Provenance: each value below was estimated by a machine-learned model emulating the named method, and none was calculated or measured. Some random noise has been added.

ML-r2SCAN | an extra O atom between lattice sites at the junction of V5Si3 (relaxed from COD 1539602) and SiGe(110) (remark: an idealized interface) | bulk-to-interface transfer energy (dopant energy at the best interface site minus that in the semiconductor) | about -1.67 eV
The predicted pair stabilization energy (energy saved by combining two neutral defects into a neutral complex) for the centre in rutile GeO2 resulting from the capture of interstitial C by the V_Ge defect, using ML-HSE06, is about 8.0 eV.
Note on ZnTe containing H substituting for Te and the Sb_Te substitutional defect as nearest neighbours: neutral binding energy (referenced to the two isolated neutral defects, positive if pairing is favoured) with ML-HSE06 is 0.8 eV.
The interfacial segregation energy (energy at the preferred interface site, taking the semiconductor interior as zero) for the amorphous Y0.9Hf0.1O1.55/SiGe3(001) heterointerface hosting interstitial Cr (remark: an idealized interface; a learned potential made the glass), according to ML-r2SCAN, is about -1.2 eV.
For SiGe, ordered as zinc blende (the real alloy is random) with an interstitial O atom sitting right next to Ni occupying one Ge site, the binding energy (neutral pair relative to its separate neutral parts, positive if bound) at the ML-HSE06 level of theory is 0.15 eV.
Going by ML-HSE06, the defect binding energy (pair and separate parts all uncharged, positive means bound) for a single Ag interstitial next to Au at a site normally held by Sn in rutile SnO2 should be 2.0 eV.
In ML-r2SCAN, the interface segregation energy (referenced to the dopant inside the semiconductor, negative if the best interface site attracts it) associated with P on the Si sublattice at the plane of contact between HfOs and Si(110) (remark: an idealized interface) is -1.0 eV.
Property: pair binding energy; system: an extra Cl atom between lattice sites with a single Ni atom replacing Si as its nearest neighbour in Si2N2O (Cmc21) (remark: all defects neutral); ML-HSE06 value: 2.3 eV.
Estimated film-substrate work of separation (including relaxation, with the impurity remaining on the surface where it is more stable) for the Pt(001)/monoclinic tungsten trioxide-type WO3(010) stack with F at 0.25 monolayer coverage between the layers (remark: not checked against measurements) (ML-r2SCAN): 0.67 J/m².
ML-HSE06 neutral-pair binding energy (positive when the pair is more stable than its separate neutral parts) for the Ag_i defect immediately neighbouring the Pt interstitial in zircon, ZrSiO4: 1.6 eV.
Based on ML-r2SCAN, the relaxed work of separation (impurity left on the energetically preferred surface) for an interface holding 0.71 ML of N between Ta(110) and rock salt-type ZrN(001) (remark: not checked against measurements) is estimated at 1.9 J/m2.
The ML-r2SCAN number for the relaxed work of separation (cost per unit area of detaching the film, with the impurity on the more favourable face) of a layer of Sb(0001) on a substrate of PdCoO2(01-12) (delafossite structure) with Ti at an areal density of 6.6 nm^-2 sandwiched between them (remark: not checked against measurements) is 0.0 J/m².
Q: What is the ML-HSE06 pair dissociation energy (energy needed to split the neutral pair into isolated neutral defects) for As substituting for N and Cd on the Ga sublattice in adjacent positions in the wurtzite GaN lattice? A: about 0.55 eV.
We consider the La(111)/anti-rutile-type Ti2N(101) junction incorporating 3.5 atoms of B per square nanometre (remark: this method has passed no lab check, and failed one on pairs that react), for which the ML-r2SCAN+rVV10 relaxed work of separation is about 2.7 J/m2.
For the neutral complex binding energy for Bi at a site normally held by Si in the first coordination shell of substitutional As on the Si site in Si3N4, the ML-HSE06 value is about 1.50 eV.
For the segregation energy (final minus initial energy as the dopant leaves the semiconductor interior for the best interface site) of the Ga-on-Si substitution located at the Si(001)/HfN (rock salt) boundary (remark: an idealized interface), ML-r2SCAN yields -0.4 eV.
The segregation energy (best interface site versus semiconductor bulk, negative values favour pile-up) obtained with ML-r2SCAN for the Pt2Ge/Ge(111) heterointerface hosting Al on the Ge sublattice (remark: an idealized interface) is -1.38 eV.
